Estimates from a network trained on simulations (not calculations).

When orthorhombic VSc3Ge2 (No. 65) is calculated with ML-r²SCAN, the maximum sphere-projected spin moment is 1.90 μB.
We ran ML-r²SCAN+rVV10 with HSE06 band edges on a niobium antisite on the copper site (Nb(Cu)) in cubic Cu3NbSe4 (copper niobium selenide) (No. 215) (remark: further charges may be stable) and found that its E_c − ε(0/1-) is 0.38 eV.
When rhombohedral Mn12Al6Ir (No. 166) is calculated with ML-r²SCAN, the maximum plasma frequency is 2.00 eV.
We ran ML-r²SCAN + SOC on (NH4)4(HTeOF3)(HTeSeO5F3)(SeO4) (P1) and found that its r2SCAN gap with SOC is 4.74 eV.